Estimated by a model fitted to DFT

With estimated r2SCAN+rVV10, we obtain for the chromium(110)/lithium oxide (111) interface (remark: this method failed a lab check: a work of adhesion's change between two substrates) a work of separation of 0.61 J/m².
With estimated r2SCAN+rVV10, we obtain for the nickel antimonide (10-10) [P63/mmc]/scandium dodecaboride (110) [Fm-3m] interface a work of separation of 1.66 J/m².
Calculations on the hafnium(10-10) [P63/mmc]/CuAu(110) [P4/mmm] interface with estimated r2SCAN+rVV10 yield a work of separation of 3.84 J/m².
Calculations on Mg(0001) on Ni2B(112) (CuAl2 structure) with estimated r2SCAN+rVV10 (remark: this method has passed no lab check, and failed one on pairs that react) yield a work of separation of 2.99 J/m².
Calculations on the palladium diantimonide (111) [Pa-3]/LaZn5(0001) [P6/mmm] interface with estimated r2SCAN+rVV10 yield a work of separation of 2.28 J/m².
With estimated r2SCAN+rVV10, we obtain for the MgMoN2(10-12) [P63/mmc]/copper aluminum oxide (10-10) [P63/mmc] interface a work of separation of 1.65 J/m².
Calculations on Fd-3m LaMg2(111) on Pm-3m ScPt3(111) with estimated r2SCAN+rVV10 yield a work of separation of 3.16 J/m².
With estimated r2SCAN+rVV10, we obtain for the PrCd(111) [Pm-3m]/strontium telluride (100) [Fm-3m] interface (remark: this method failed a lab check: work of separation) a work of separation of 0.77 J/m².
Calculations on the magnesium antimonide (0001) [P-3m1]/aluminum arsenide (111)A [F-43m] interface with estimated r2SCAN+rVV10 yield a work of separation of 1.1 J/m².
With estimated r2SCAN+rVV10, we obtain for Fd-3m LuRh2(110) on F-43m YNiSb(110) (remark: this method failed a lab check: work of separation) a work of separation of 2.85 J/m².
Calculations on the molybdenum dioxide (010) [P21/c]/tin disulfide (0001) [P-3m1] interface with estimated r2SCAN+rVV10 (remark: this method failed a lab check: work of separation) yield a work of separation of 0.17 J/m².
With estimated r2SCAN+rVV10, we obtain for the AgMg(110)/yttrium monosilicide (010) interface (remark: this method has passed no lab check, and failed one on pairs that react) a work of separation of 1.54 J/m².
With estimated r2SCAN+rVV10, we obtain for the calcium(001)/B-terminated scandium diboride (0001) interface (remark: this method has passed no lab check, and failed one on pairs that react) a work of separation of 3.58 J/m².
Calculations on the thorium mononitride (100) [Fm-3m]/strontium zirconate (010) [Pnma] interface with estimated r2SCAN+rVV10 (remark: this method failed a lab check: work of separation) yield a work of separation of 1.55 J/m².
With estimated r2SCAN+rVV10, we obtain for the gold(100) [Fm-3m]/tungsten carbide (11-20) [P-6m2] interface a work of separation of 3.28 J/m².
Calculations on the lead(111)/zinc metatitanate (0001) interface with estimated r2SCAN+rVV10 (remark: this method failed a lab check: a work of adhesion's change between two substrates) yield a work of separation of 0.66 J/m².
Calculations on the YPt3(111) [Pm-3m]/lead chlorofluoride (001) [P4/nmm] interface with estimated r2SCAN+rVV10 (remark: this method failed a lab check: work of separation) yield a work of separation of 0.83 J/m².
Calculations on the tantalum dioxide (100) [P42/mnm]/ThRh3(111) [Pm-3m] interface with estimated r2SCAN+rVV10 yield a work of separation of 2.32 J/m².
Calculations on the zirconium trialuminide (001) [I4/mmm]/Pt3Si(11-1) [C2/m] interface with estimated r2SCAN+rVV10 yield a work of separation of 4.18 J/m².
Calculations on the hafnium nitride (100) [Fm-3m]/sodium fluoride (100) [Fm-3m] interface with estimated r2SCAN+rVV10 (remark: this method failed a lab check: work of separation) yield a work of separation of 1.53 J/m².
With estimated r2SCAN+rVV10, we obtain for the ditantalum silicide (101) [I4/mcm]/molybdenum phosphide (10-11) [P-6m2] interface a work of separation of 4.18 J/m².
Calculations on the yttrium(0001)/C54-type titanium disilicide (001) interface with estimated r2SCAN+rVV10 (remark: this method has passed no lab check, and failed one on pairs that react) yield a work of separation of 2.86 J/m².
Calculations on R-3 Pd20Te7(01-12) on P21/c SrNb2O6(011) with estimated r2SCAN+rVV10 (remark: this method failed a lab check: work of separation) yield a work of separation of 0.78 J/m².
Calculations on Pmmm KAuO2(001) on Fddd RuAl2(111) with estimated r2SCAN+rVV10 yield a work of separation of 0.31 J/m².